Within ML-r²SCAN+rVV10, Hf3SnS7 (space group P-3m1) is found to have a shear modulus of 23.9 GPa. Within an ML model of a dielectric-dependent hybrid + spin-orbit coupling, the Ca0.5Pb0.5HfO3/SrSnO3 heterojunction (substrate: SrSnO3(001)) (remark: this method failed a lab check) is found to have a conduction band lineup (SrSnO3 measured from Ca0.5Pb0.5HfO3) of -1.79 eV. NbAu2 (10-10) grown on WSe2 (0001) was studied in ML-r²SCAN+rVV10 (remark: this method failed a lab check), where its work of separation per unit area equals 1.38 J m-2. InScP2 (space group P-4m2) was studied in ML-r2SCAN, where its ε_elec from r2SCAN equals 8.3. the GeAsSe (001)/InGaN2 (010) [wurtzite (10-10)] heterojunction was studied in ML-r²SCAN+rVV10 with HSE06 band edges, where its valence band lineup (GeAsSe measured from InGaN2) equals -0.31 eV. a-Ge56Se11Te33 was studied in ML-r²SCAN+D3 (remark: a learned potential made the glass), where its E_form equals 0.03 eV atom⁻¹. A P dopant on a Si site in Zn2Si2SbAs3 (space group C2) was studied in an ML model of the study of a defect (r²SCAN, against HSE06's band edges) (remark: further charges may be stable), where its ΔE_f of the defect at midgap under optimal growth conditions for its formation equals 1.59 eV. Within ML-r2SCAN, a neutral Ta vacancy defect in Ta2NbAlZn3O12 (space group R-3m) (μ_Ta at the Ta-rich limit) is found to have a formation enthalpy of 15.74 eV. Within ML-r²SCAN+rVV10, a-Ca0.57Ba0.21La0.14Lu0.08O1.11 (remark: a learned potential made the glass) is found to have an E_form of -3.09 eV atom⁻¹. Co on top of Si (110), with Zn segregated at the interface was studied in ML-r2SCAN, where its interface energy E_int equals 0.71 J m-2. Co10AlB3 (space group P3221) was studied in ML-r2SCAN, where its estimated E_g equals 0.00 eV. Ag8Rh3F24 (space group Pm) was studied in ML-r2SCAN, where its formation enthalpy equals -1.47 eV atom⁻¹. the ZnO2H2 (001)/ZnAl2S4 (100) heterojunction, lattice match 3 was studied in ML-r²SCAN+rVV10 with HSE06 band edges, where its valence band lineup (ZnO2H2 measured from ZnAl2S4) equals -1.48 eV. a-ZrO2 covered by crystalline AgZr was studied in ML-r2SCAN (remark: a learned potential made the glass; this method failed a lab check), where its eWF equals 3.62 eV. a-Ti0.68Y0.23Al0.09O1.84 was studied in ML-r²SCAN+rVV10 (remark: a learned potential made the glass), where its Young's modulus E equals 125 GPa. Within ML-r2SCAN, Pb3In2O5Br2 (space group I4/mmm) is found to have a static dielectric constant κ of 30.3.